Approximate values from a learned model for possibly hypothetical materials

When Sr5V2BiB3O16 (Amm2, no. 38) is calculated with ML-r2SCAN shifted to the HSE06 gap + SOC, the Abbe value is 28.1.

We ran ML-r2SCAN+rVV10 shifted to the HSE06 gap on C12H14Cl2ZnN2 (P21/c, no. 14) and found that its Abbe value is 30.6.

We ran ML-r2SCAN shifted to the HSE06 gap on SrCu2(NbO3)2Cl2 (P21, no. 4) and found that its Abbe value is 10.1.

We ran ML-r2SCAN+rVV10 shifted to the HSE06 gap on TiTeOs2S2F18 (P1, no. 1) and found that its Abbe value is 18.4.

We ran ML-r2SCAN shifted to the HSE06 gap on Y6Ga2Te3Se9 (Cmc21) and found that its Abbe value is 8.3.

We ran ML-r2SCAN+rVV10 shifted to the HSE06 gap on HfBeF6 (Pm, no. 6) and found that its Abbe value is 103.

We ran ML-r2SCAN shifted to the HSE06 gap on Y2Ti8CdAu2O23 (P-1, no. 2) and found that its Abbe value is 19.4.

When C10H9FN2O6 (P-1, no. 2) is calculated with ML-r2SCAN+rVV10 shifted to the HSE06 gap, the Abbe value is 26.5.